Surrogate-model predictions

formula; functional; remark; work per unit area to separate the interface into two free surfaces [J/m^2]
cubic BaMoO3(100)/rhombohedral Ni3Se2(01-12); ML-r²SCAN+rVV10; -; 0.98
tetragonal AgTcO4(001)/t-ZrO2(100); ML-r²SCAN+rVV10; -; 0.86
full-Heusler Co2FeSi(111)/rhombohedral NaInSe2(11-20); ML-r²SCAN+rVV10; this method failed a lab check: work of separation; 1.77
cubic ZrMo2(111)/monoclinic Pt3Si(11-1); ML-r²SCAN+rVV10; -; 5.36